compound & space group & theory & energy offset between the first and second valence bands [eV] \\
\hline
La$_2$SnNbN$_5$ & Cmc2$_1$ & ML-r2SCAN & 0.037 \\